Predictions of a model fitted to DFT for possibly hypothetical materials (not simulated directly)

Bi2GeSe5 [P21/c], Ge migration by the interstitial mechanism, charge: 2, path: the easiest
functional: ML-r²SCAN+rVV10 on a learned potential's paths
migration energy ΔE_m: 0.7 eV

cinnabar mercury telluride, migration of the Hg vacancy, ion charge: 2, path: the easiest
functional: ML-r²SCAN+rVV10 on a learned potential's paths
migration energy ΔE_m: 0.6 eV

KH3Se2O8 [P21/c], O migration by the vacancy mechanism, charge: -2, path: the easiest
functional: ML-HSE06 on a learned potential's paths
migration energy ΔE_m: 0.7 eV

RbGaMo2O8 [P-3m1], Ga migration by the interstitial mechanism, charge: 2, path: the easiest
functional: ML-HSE06 on a learned potential's paths
migration energy ΔE_m: 1.0 eV

Pd₃Zn₂₃ [Pm, #6], Zn hopping between interstitial positions, path: the easiest
functional: ML-r²SCAN on a learned potential's paths
migration energy ΔE_m: 0.1 eV

CaBi₂O₆ [P-31m, #162], Ca hopping between interstitial positions, ion charge: 2, path: the easiest
functional: ML-HSE06 on a learned potential's paths
migration energy ΔE_m: 1.2 eV

KNaCuRuO₄ [P-1, #2], migration of the Cu vacancy, ion charge: 2, path: the easiest
functional: ML-HSE06 on a learned potential's paths
migration energy ΔE_m: 1.2 eV

GdMnBi₂ [P4/nmm, #129], migration of the Gd vacancy, path: the easiest
functional: ML-r²SCAN on a learned potential's paths
migration energy ΔE_m: 1.7 eV

barium manganite [P2₁2₁2₁, #19], migration of the Ba vacancy, ion charge: 2, path: the easiest
functional: ML-HSE06 on a learned potential's paths
migration energy ΔE_m: 1.4 eV

MgMnP₂ [I-42d, #122], migration of the Mg vacancy, ion charge: 2, path: the easiest
functional: ML-r²SCAN on a learned potential's paths
migration energy ΔE_m: 0.6 eV

NaNdS₂ [R-3m, #166], Na hopping between interstitial positions, ion charge: 2, path: the easiest
functional: ML-HSE06 on a learned potential's paths
migration energy ΔE_m: 0.5 eV

Li2Gd14Zn42AsIr7Pt9 [P1], Gd migration by the vacancy mechanism, path: the easiest
functional: ML-r²SCAN on a learned potential's paths
migration energy ΔE_m: 2.0 eV